These calculated values have been blurred a little, so none is exact

Crystal & Space group & Case & Theory & Remark & Result \\
\hline
monoclinic HfO2 & P21/c & C on O's site next to interstitial Li & approximate HSE06 & C_O–Li_i(+5) may not be converged & (+5/+1) charge transition level above the VBM 2.49 eV \\
monoclinic ZrO2 & P21/c & Cl on O's site next to Sc on Zr's site & approximate HSE06 & - & (0/−1) charge transition level above the VBM 5.6 eV \\